None of the values below was calculated or measured; each is a machine-learned estimate of what the named method would yield. Some random noise has been added.

Note that the ML-estimated r²SCAN interface segregation energy (lowest-energy interface site minus semiconductor bulk site) for vanadium at an interstitial site at the interface of Si(100) with an overlayer of LaGa₂ (relaxed from COD 8101139) (remark: an idealized interface) is about -1.6 eV.
If ML-estimated r²SCAN is used for the Sc₃Si₅/Ge(100) interface with the Bi_Ge substitutional defect (remark: an idealized interface), the resulting bulk-to-interface transfer energy (dopant energy at the best interface site minus that in the semiconductor) is -1.4 eV.
As for TiAl(101) bonded to NiGe(111) with 5.7e14 oxygen atoms per square centimetre in between (remark: not checked against measurements), the work of adhesion (energy per area to part the interface into relaxed surfaces, leaving the impurity where the energy is lower) with ML-estimated r²SCAN comes out at about 1.20 J/m^2.
In the ML-estimated r2SCAN+rVV10 description of the Ir(111)/RuO₂(101) interface with oxygen at a coverage of 0.87 ML (remark: this method has passed no lab check, and failed one on pairs that react), the relaxed work of separation (cost per unit area of detaching the film, with the impurity on the more favourable face) is about 1.23 J/m^2.
